Estimated by a model fitted to DFT

CsCl-type NdHg(110) grown on cubic Tl₂PtCl₆(110); surrogate r2SCAN+rVV10 (remark: this method failed a lab check: work of separation); ideal work of separation 1.9 J m⁻²
Cmcm InBr(010) on Immm LiC(112); surrogate r2SCAN+rVV10; ideal work of separation 0.4 J m⁻²
fcc Ac(110) grown on spinel ZnCr₂O₄(110); surrogate r2SCAN+rVV10 (remark: this method failed a lab check: work of separation); ideal work of separation 3.2 J m⁻²
monoclinic TaSb₂(201̄) grown on α-V₂C(110); surrogate r2SCAN+rVV10; ideal work of separation 3.3 J m⁻²
hexagonal ScB₂(101̄1) grown on cubic CeO₂(110); surrogate r2SCAN+rVV10 (remark: this method failed a lab check: work of separation); ideal work of separation 2 J m⁻²
rutile-structured RuO₂(100)/Cr(110) interface; surrogate r2SCAN+rVV10 (remark: this method has passed no lab check, and failed one on pairs that react); ideal work of separation 4.4 J m⁻²
tetragonal V₅Si₃(110) grown on cubic BaZrO₃(110); surrogate r2SCAN+rVV10 (remark: this method failed a lab check: work of separation); ideal work of separation 2 J m⁻²
cubic VN(100) grown on pyrite-type PtAs₂(100); surrogate r2SCAN+rVV10 (remark: this method failed a lab check: work of separation); ideal work of separation 1.8 J m⁻²
cubic MgAu(110) grown on tetragonal Ba₂PbO₄(110); surrogate r2SCAN+rVV10 (remark: this method failed a lab check: work of separation); ideal work of separation 2 J m⁻²
MAX-phase V₂GaC(101̄0) grown on hexagonal AgCoO₂(101̄0); surrogate r2SCAN+rVV10 (remark: this method failed a lab check: work of separation); ideal work of separation 2.5 J m⁻²
SiC(110) (zinc blende type)/Rh(111) interface; surrogate r2SCAN+rVV10 (remark: this method failed its lab check); ideal work of separation 4 J m⁻²
cubic YIr₂(100) grown on fcc Co(111); surrogate r2SCAN+rVV10; ideal work of separation 3.6 J m⁻²
zinc-blende ZnTe(111)B grown on trigonal BaMg₂P₂(0001); surrogate r2SCAN+rVV10; ideal work of separation 0.9 J m⁻²
orthorhombic TiGe₂(010) grown on bcc Li(100); surrogate r2SCAN+rVV10; ideal work of separation 1.8 J m⁻²
fcc Cu(111) grown on trigonal BaMg₂Sb₂(0001); surrogate r2SCAN+rVV10 (remark: this method failed a lab check: work of separation); ideal work of separation 1.5 J m⁻²
cubic SrTl(100) grown on C40 TaGe₂(101̄0); surrogate r2SCAN+rVV10; ideal work of separation 2 J m⁻²
β-K₂SO₄(100) grown on hexagonal GaN(112̄0); surrogate r2SCAN+rVV10; ideal work of separation 0.6 J m⁻²
rhombohedral LiPb(112̄0) grown on tetragonal SrTiN₂(001); surrogate r2SCAN+rVV10 (remark: this method failed a lab check: work of separation); ideal work of separation 0.7 J m⁻²
body-centered tetragonal In(001) grown on rhombohedral SrNiF₆(112̄0); surrogate r2SCAN+rVV10 (remark: this method failed a lab check: work of separation); ideal work of separation 2.5 J m⁻²
MoSi2-type TaNi₂(112) grown on cubic Mo₃Ge(100); surrogate r2SCAN+rVV10; ideal work of separation 4.8 J m⁻²
rhombohedral ScAlCO(011̄2) grown on cubic CaO(100); surrogate r2SCAN+rVV10; ideal work of separation 1.5 J m⁻²
FeSi-structured CoSi(110)/Pd(111) interface; surrogate r2SCAN+rVV10 (remark: this method has passed no lab check, and failed one on pairs that react); ideal work of separation 3.9 J m⁻²
orthorhombic FeAl₆(100) grown on rutile IrO₂(100); surrogate r2SCAN+rVV10; ideal work of separation 4.7 J m⁻²
P4/mmm CuAu(101) on P-3m1 SrMg2As2(0001); surrogate r2SCAN+rVV10 (remark: this method failed a lab check: work of separation); ideal work of separation 1.4 J m⁻²